ScZr4N5 in Immm, No. 71, (103) surface by ML-r2SCAN meta-GGA -> surface energy 1.61 J/m²
a-P0.6Hf0.4O2.3/Si3Ge by ML-r2SCAN with hybrid band edges (remark: a learned potential made the glass; this method failed a lab check) -> CBO (insulator − the semiconductor) 3.08 eV
BaCu2GeS4 in P3121, Co on Cu's site, in the growth that favours it most by ML-r2SCAN with HSE06 band edges (remark: further charges may be stable) -> defect formation energy with EF halfway between the VBM and CBM 0.57 eV
Rh2Zn3 in I4/mmm, No. 139 by ML-r2SCAN meta-GGA -> room-temperature resistivity 7.2 μΩ cm
SrCaZnP2 in Cmc21, No. 36, substitutional chromium on the zinc site (CrZn) by ML-DD-RSH-CAM (remark: further charges may be stable) -> (0/1-) defect level above the top of the valence band 0.62 eV
Ag3Sc2InTe6 in C2/m, No. 12 by ML-r2SCAN meta-GGA -> E_form -0.68 eV/atom
Zn2TiON2 in P3, No. 143 by ML-r2SCAN meta-GGA -> E_form -1.23 eV/atom
Ta2Se/HfSe2 monolayer contact by ML-r2SCAN+rVV10 with HSE06 band edges (remark: this method failed a lab check) -> electron Schottky barrier 0.18 eV